Machine-learning estimates, not calculations

DyCl3 (001) (Cmcm)/SrGa4O7 (100) (C2/c) stack by estimated r²SCAN+rVV10 -> work of separation 0.36 J/m²
LaB6 (111) (Pm-3m)/V2GaC (0001) (P63/mmc) stack by estimated r²SCAN+rVV10 -> work of separation 4.02 J/m²
CrB (111) (Cmcm)/Ni (111) (Fm-3m) stack by estimated r²SCAN+rVV10 -> work of separation 4.49 J/m²
Cd (0001) (P63/mmc)/LaRu2 (111) (Fd-3m) stack by estimated r²SCAN+rVV10 -> work of separation 1.98 J/m²
Pd(111) on TiAl-ended Ti3AlN(111) (antiperovskite structure) by estimated r²SCAN+rVV10 (remark: this method has passed no lab check, and failed one on pairs that react) -> work of separation 5.26 J/m²
PrPt2 (110) (Fd-3m)/CuS2 (100) (Pa-3) stack by estimated r²SCAN+rVV10 -> work of separation 2.66 J/m²
film of Pt (111) on Sc-terminated ScB2 (11−21) (aluminium diboride structure) by estimated r²SCAN+rVV10 (remark: this method has passed no lab check, and failed one on pairs that react) -> work of separation 4.11 J/m²
TaB2 (0001) (P6/mmm)/Sc3InN (100) (Pm-3m) stack by estimated r²SCAN+rVV10 -> work of separation 3.8 J/m²